Surrogate-model predictions

[ML-estimated r²SCAN+rVV10] scandium digermanide (010) [Cmcm] on lithium bromide (100) [Fm-3m] (remark: this method failed a lab check: work of separation): work of separation = 0.93 J/m²